At the ML-r2SCAN level, Au4InAs3 [Imm2] shows a formation energy of -0.03 eV/atom. According to ML-r2SCAN+rVV10, YThAg$_7$Sb$_2$As [C2] has a bulk modulus of 90 GPa. According to ML-r2SCAN+rVV10, MgRuSb [Pmm2] has a plasma frequency of 3.46 eV. According to ML-r2SCAN+rVV10, I41/amd TiO2(101) on Fd-3m Ge(111) (remark: this method failed a lab check) has a work of separation of 0.90 J/m².